Learned estimates of DFT results for real and hypothetical materials (not calculations):

Compound; Symmetry; Theory; Result
Sr2Ir2Au; C2/c; ML-r²SCAN; unscreened plasma energy of the conduction electrons 2.67 eV
Ir2 La3 Pt1 Zn3; P-62m, hexagonal; ML-r²SCAN; interband contribution to ε2 at 5 eV 7.40